Crystal & Space group & Functional & Effective hole mass [m_0] \\
\hline
LiMo$_2$O$_4$ & Imma & ML-r2SCAN & 3.07 \\
NaBiTiO$_4$ & Pbcm & ML-r2SCAN+rVV10 & 2.17 \\
BaCuO$_2$ & P3$_1$21 & ML-r2SCAN & 7.0 \\
Sr$_2$InRuO$_6$ & R$\bar{3}$ & ML-r2SCAN & 2.54 \\